Properties predicted by machine learning.

hexagonal CaAgP(101̄0) with a rhombohedral ZnTiO₃(0001) overlayer; ML-r2SCAN+rVV10 (remark: this method failed a lab check); separation work 1.69 J m⁻²
trigonal Se(101̄0) with a cubic Na(110) overlayer; ML-r2SCAN+rVV10 (remark: this method failed a lab check); separation work 1.43 J m⁻²